At the ML-r2SCAN+rVV10 level, Ca2La2Bi2Pb in I4/mmm, tetragonal shows an interband ε2 (1.25 eV) of 9.3.
According to ML-r2SCAN, Zr32N43 in C2/m, monoclinic has an interband ε2 (1.25 eV) of 2.26.
According to ML-r2SCAN, YSc5Cd2P10 in P-3m1 has an interband ε2 (1.25 eV) of 10.4.
At the ML-r2SCAN level, Pt2CuZn in I4/mmm, tetragonal shows an interband ε2 (1.25 eV) of 17.1.
According to ML-r2SCAN, Zr4RhGe in I422, tetragonal has an interband ε2 (1.25 eV) of 38.7.
At the ML-r2SCAN level, Ba5Ag2Zn in P6_3/mmc, hexagonal shows an interband ε2 (1.25 eV) of 22.8.
At the ML-r2SCAN level, Y2Sn2Al in R-3m, rhombohedral shows an interband ε2 (1.25 eV) of 27.2.
According to ML-r2SCAN, ordered In0.5Ga0.5Au2 in P6/mmm, hexagonal has an interband ε2 (1.25 eV) of 28.4.
According to ML-r2SCAN, CaZr2Ag2 in P31m, trigonal has an interband ε2 (1.25 eV) of 29.6.
At the ML-r2SCAN level, Y4AuCSe in Cmmm, orthorhombic shows an interband ε2 (1.25 eV) of 13.3.
At the ML-r2SCAN level, Fe3Ni4Ga in Cmme, orthorhombic shows an interband ε2 (1.25 eV) of 27.4.
At the ML-r2SCAN level, Ni2AuSi4 in R-3m, rhombohedral shows an interband ε2 (1.25 eV) of 16.3.
According to ML-r2SCAN, TiPuAu2 in Pmmn, orthorhombic has an interband ε2 (1.25 eV) of 30.0.
At the ML-r2SCAN level, Sr2Pd4In5 in Fmmm shows an interband ε2 (1.25 eV) of 20.7.
At the ML-r2SCAN level, Cu14ZnGe in Cm, monoclinic shows an interband ε2 (1.25 eV) of 21.3.
According to ML-r2SCAN+rVV10, Ba6Ag2Ga in Fmmm, orthorhombic has an interband ε2 (1.25 eV) of 19.6.
At the ML-r2SCAN level, MgCuAu3 in C2/c, monoclinic shows an interband ε2 (1.25 eV) of 14.0.
At the ML-r2SCAN level, Sr2Ag3In4Sn in P-4m2, tetragonal shows an interband ε2 (1.25 eV) of 18.8.
At the ML-r2SCAN level, PdPt2Ge3 in R-3c, rhombohedral shows an interband ε2 (1.25 eV) of 24.1.
At the ML-r2SCAN level, Zr4InY in P4/mcc, tetragonal shows an interband ε2 (1.25 eV) of 29.7.
According to ML-r2SCAN+rVV10, CoIn3Bi8 in P2/m, monoclinic has an interband ε2 (1.25 eV) of 50.2.
According to ML-r2SCAN, Sc6AlNiGe8 in Pm-3m, cubic has an interband ε2 (1.25 eV) of 30.4.
At the ML-r2SCAN level, Co2CrSn in Fm-3m, cubic shows an interband ε2 (1.25 eV) of 14.2.
At the ML-r2SCAN level, YCu8Al4 in I4/mmm, tetragonal shows an interband ε2 (1.25 eV) of 30.9.